Estimates only: a machine-learned model predicted what each named method would give, and no value below is a calculation or measurement. Some random noise has been added.

The sequential binding energy (energy with which the preformed neutral cluster holds one further neutral interstitial) for the manganese interstitial trapped by a cluster of one Al substituted next to a vacancy in Si-I, according to surrogate hybrid DFT (HSE06), is 2.9 eV.
The surrogate hybrid DFT (HSE06) value of the pair binding energy for neutral defects (positive = bound) for the complex formed by a Ba-for-Ge substitution and a vanadium-for-Si substitution in zincblende Si₀.₅Ge₀.₅ (an ordered alloy) is 3.15 eV.
For the neutral-interstitial binding energy of interstitial silver bound to a vacancy whose nearest neighbours include three Te in silicon, surrogate hybrid DFT (HSE06) yields 1.9 eV.
Surrogate hybrid DFT (HSE06) puts the association energy (positive = bound) for neutral pair from neutral constituents for a Se dopant on a Ge site next to a Fe dopant on a Si site in zinc-blende SiGe (ordered alloy phase) at 2.2 eV.
